Approximate values from a learned model for known or invented materials.

| formula | symmetry | method | remark | result |
|---|---|---|---|---|
| Ir2FeTa(110) | Fm-3m, No. 225 | ML-BEEF-vdW, on RPBE's structures | - | S adsorption energy (BEEF-vdW) -2.46 eV |
| GaAs1−xSbx (x = 0.4375)/MgS1−xTex (x = 0.375) heterojunction grown on GaAs(001) | - | ML-HSE06+SOC | this method failed a lab check | conduction-band edge of MgS0.625Te0.375 above that of GaAs0.5625Sb0.4375 0.30 eV |
| MgGa2SnP4 | I-4 | ML-r2SCAN+rVV10 | without LO-TO splitting | highest Γ-point phonon frequency 387 cm⁻¹ |
| ThN2 | C2/c | ML-r2SCAN | without LO-TO splitting | highest Γ-point phonon frequency 1273 cm⁻¹ |